# Output of a DFT surrogate for known or invented materials (not calculations)

ML-r²SCAN run on YMg3In8 (P3m1) finished: least unscreened plasma energy over polarisations = 4.26 eV
ML-r²SCAN run on CaInGa4 (P6/mmm) finished: least unscreened plasma energy over polarisations = 5.07 eV